Estimates, from a fitted model

compound | ML-estimated volume per atom [Å³]
LaMn2O5 11.67
Nb0.05Ag0.95 17.19
Sr2MnCu2P2O2 15.74
K2SrHfRuF12 15.07
KTbH2S2O9 (P21/c) 12.58
Sc3P2 19.12
Lu2O2CN2 13.30
Cl2H10I14N3 26.2
CdPH8Ru6BrO3 10.68
Si5Zn4H4Ag5S17N (I-4m2) 19.35
ZnCu3H6S0.2Cl2O5.8 10.88
K3Ag3P2 26.5
H4Si6MoIClO2 18.63
AsH3I7BrF2 29.6
Cu2.8Ni1.2O3 (I41/amd) 10.97
Cs4RbVCl4O2 30.9
Rb2MnAs2S5 27.1
RbCo2H3Mo2O10 12.78
LiTlSn 24.9
Ca5B3ClO9 13.13
InCl5CsOF4 23.9
NaMoH6C2S2O 12.81
Zn3H14S3N2O16 9.25
TlCdI3 36.6
Hf2H16SO6N3F9 9.48
K2Tm2Lu2S7 25.0
In5Te2H3BrN2 (P21/c) 22.0
VFeTe2O8 (P21/c) 13.30
Ga10P2Ru3 16.41
N4H8Cl3MoO2 12.15
Mn3Rh10 13.76
Rb2LiGaBr6 31.2